These calculated values have been blurred a little, so none is exact

approximate HSE06 run on corundum (Al₂O₃), (Zr(Al)–Ti(Al)) defect complex finished: Eb for Ti(Al)⁺ + Zr(Al)⁺ -> (Ti(Al)-Zr(Al))²⁺ (positive if bound) = -0.21 eV
approximate HSE06 run on ferroelectric orthorhombic HfO₂, (Sr(Hf)–Sr(Hf)) defect complex (remark: the host may rearrange around Sr_Hf–Sr_Hf(+2); the host may rearrange around Sr_Hf(+2)) finished: Eb for Fermi level at the host's own trapped hole's level (positive if bound) = -0.4 eV